Values estimated by a neural network (not calculations)

BaCaSnSe4 [#40], (100) slab, from the bulk band edges | ML-r2SCAN+rVV10 | ionization potential (IP): 4.85 eV
GaAlN2 [#156], magnesium replacing gallium | ML-r2SCAN with HSE06 band edges (remark: further charges may be stable) | (−1/0) defect level above the top of the valence band: 0.67 eV
Zn4MnTe5 [#8] | ML-r2SCAN | ε∞ (r2SCAN): 7.50
ZnSc2O4 [#74], evaluated at temperature T = 300 K | ML-r2SCAN | phonon thermal conductivity of the isotopically pure crystal: 10.2 W/(m K)